# ML estimates for real and hypothetical materials (not first-principles results)

## CH5B9Br5Fr in P4/nmm
ML-r2SCAN+rVV10 results
pressure coefficient of the band gap dE_g/dP: -80 meV/GPa

## AlCrF6 (aluminum chromium fluoride) in P-31c
ML-r2SCAN+U results
pressure coefficient of the band gap dE_g/dP: 36 meV/GPa

## ZrNi2B4N4O19 in P21/c
ML-r2SCAN+U results
pressure coefficient of the band gap dE_g/dP: -12 meV/GPa

## TaMoVO6 (tantalum molybdenum vanadium oxide) in P-31c
ML-r2SCAN+U results
pressure coefficient of the band gap dE_g/dP: -8 meV/GPa